Estimated by a model fitted to DFT

Within ML-estimated HSE06, a complex of gallium at a silicon site and substitutional iodine on the oxygen sublattice in α-quartz SiO2 (remark: shallow levels aren't counted) is found to have a location of ε(0/-1) above the valence band edge of 7.1 eV.
Within surrogate HSE06, a nearest-neighbor pair of a Ti atom occupying an Al site and In at an Al site in α-Al2O3 (R-3c) (remark: shallow levels aren't counted) is found to have a 0/-1 charge-state transition energy above the VBM of 6.11 eV.
Within surrogate HSE06, an extra Cl atom between lattice sites as a nearest neighbour of an interstitial N atom in A-La2O3 (remark: shallow levels aren't counted) is found to have a location of ε(+2/0) above the valence band edge of 2.41 eV.
The nearest-neighbour configuration of Ta substituting for Zn and the Fe_Zn substitutional defect in wurtzite ZnO was studied in ML-estimated HSE06 (remark: shallow levels aren't counted), where its +3/+2 level, VBM-referenced equals 1.51 eV.
Within ML-predicted HSE06, N on P's site next to a vacancy of In in zinc-blende InP (remark: shallow levels aren't counted) is found to have a 0/-1 charge-state transition energy above the VBM of 0.39 eV.
Si on O's site next to Te on O's site in rutile TiO2 was studied in ML-HSE06 (remark: shallow levels aren't counted), where its position of the +6/+4 level above the VBM equals 1.95 eV.
The Mn_Ti-V_Ti complex in antiferrodistortive SrTiO3 was studied in surrogate HSE06 (remark: shallow levels aren't counted), where its E(+1/0) − E_VBM equals 0.79 eV.
Within ML-estimated HSE06, Li on Si's site next to Nb on Si's site in β-Si3N4 (remark: shallow levels aren't counted) is found to have a thermodynamic charge transition level (+1/0) from the valence band of 0.29 eV.